Approximate values from a learned model for real and hypothetical materials.

Calculations on Ti₄CuAl (space group P4/mmm) with ML-r2SCAN meta-GGA yield an elastic stiffness constant C44 of 98.7 GPa.
With ML-r2SCAN+U, we obtain for CoPt2RhO5 (space group Imm2) an elastic stiffness constant C44 of 48.5 GPa.